compound; space group; method; remark; result
C17H15BrO3Te; No. 2; ML-HSE06 hybrid DFT; -; predicted band gap 3.57 eV
I-42d SiO2(100) on P-4m2 AlGaAs2(100) [zincblende (110)]; -; ML-r²SCAN+rVV10; this method failed a lab check; ideal work of separation 1.87 J/m2